{"compound": "La9Y2ZnIn2Si2Ru", "space_group": "Cmcm", "method": "ML-r2SCAN meta-GGA", "single-crystal elastic constant C12 [GPa]": 34}
{"compound": "LiMgAl2", "space_group": "F-43m", "method": "ML-r2SCAN meta-GGA", "single-crystal elastic constant C12 [GPa]": 36}
{"compound": "Y4Cr3Zn", "space_group": "P4/mmm", "method": "ML-r2SCAN meta-GGA", "single-crystal elastic constant C12 [GPa]": 33}
{"compound": "CdSc(TlO3)2", "space_group": "R-3", "method": "ML-r2SCAN meta-GGA", "single-crystal elastic constant C12 [GPa]": 125}